Surrogate-model predictions

We ran ML-r2SCAN+rVV10 on SnS(100) with a KCl(110) overlayer and found that its interface separation energy is 0.26 J m-2.
When P6222 NbSi2(10-11) on Pnma Ca2Si(001) is calculated with ML-r2SCAN+rVV10 (remark: this method failed a lab check: work of separation), the interface separation energy is 1.96 J m-2.
When Zn(0001) on a Pd-terminated PdCoO2(0001) substrate is calculated with ML-r2SCAN+rVV10 (remark: this method has passed no lab check, and failed one on pairs that react), the work of interfacial separation per unit area is 3.73 J m-2.
We ran ML-r2SCAN+rVV10 on RbLuO2(0001) with a Nb5Si3(101) overlayer (remark: this method failed a lab check: work of separation) and found that its interface separation energy is 0.46 J m-2.
We ran ML-r2SCAN+rVV10 on BaTiF6(11-20) with a Pd2B(110) overlayer (remark: this method failed a lab check: work of separation) and found that its interface separation energy is 0.44 J m-2.
We ran ML-r2SCAN+rVV10 on NdCd(110) with a NbPd3(001) overlayer and found that its interface separation energy is 3.1 J m-2.
We ran ML-r2SCAN+rVV10 on SnTe(111) with a Bi4O7(010) overlayer and found that its interface separation energy is 1.27 J m-2.
We ran ML-r2SCAN+rVV10 on OsAs2(010) with a Ru(0001) overlayer (remark: this method failed a lab check: work of separation) and found that its interface separation energy is 3.22 J m-2.
When cubic TaN(100) with a HfRu(100) overlayer is calculated with ML-r2SCAN+rVV10, the interface separation energy is 5.18 J m-2.
We ran ML-r2SCAN+rVV10 on Pm-3m Ni3Si(111) on Im-3m Li(100) and found that its interface separation energy is 2.05 J m-2.
When In(101) on a Mo5Si3(101) substrate is calculated with ML-r2SCAN+rVV10 (remark: this method has passed no lab check, and failed one on pairs that react), the work of interfacial separation per unit area is 2.32 J m-2.
We ran ML-r2SCAN+rVV10 on tetragonal ZrO2(100) with a V3B2(110) overlayer (remark: this method failed a lab check: work of separation) and found that its interface separation energy is 2.46 J m-2.
When Li(100) with an ErMg(100) overlayer is calculated with ML-r2SCAN+rVV10, the interface separation energy is 1.42 J m-2.
When SmRh(110) with a VNi3(112) overlayer is calculated with ML-r2SCAN+rVV10, the interface separation energy is 3.56 J m-2.
When I41/amd Sn(100) on Fm-3m Rb2Se(111) is calculated with ML-r2SCAN+rVV10 (remark: this method failed a lab check: work of separation), the interface separation energy is 0.25 J m-2.
When Ag(111) with a HfW2(100) overlayer is calculated with ML-r2SCAN+rVV10, the interface separation energy is 3.09 J m-2.
We ran ML-r2SCAN+rVV10 on V2GaC(0001) with a Ni2Ge(001) overlayer and found that its interface separation energy is 4.94 J m-2.
We ran ML-r2SCAN+rVV10 on LiTa3O8(110) with a RbTmO2(10-14) overlayer and found that its interface separation energy is 0.68 J m-2.
When BeTe(111)B with a CoAl(110) overlayer is calculated with ML-r2SCAN+rVV10 (remark: this method failed a lab check: work of separation), the interface separation energy is 1.25 J m-2.
When Na2S(110) with a NbP(103) overlayer is calculated with ML-r2SCAN+rVV10 (remark: this method failed a lab check: work of separation), the interface separation energy is 0.67 J m-2.
We ran ML-r2SCAN+rVV10 on MgAl2C2(0001) with a Tb(10-10) overlayer (remark: this method failed a lab check: work of separation) and found that its interface separation energy is 2.16 J m-2.
We ran ML-r2SCAN+rVV10 on Fm-3m Al(100) on Fm-3m NiSi2(111) and found that its interface separation energy is 1.72 J m-2.
We ran ML-r2SCAN+rVV10 on Pd3Te2(110) with a ThIr5(10-10) overlayer and found that its interface separation energy is 2.89 J m-2.
When VP(10-10) with a BaPd(111) overlayer is calculated with ML-r2SCAN+rVV10, the interface separation energy is 1.65 J m-2.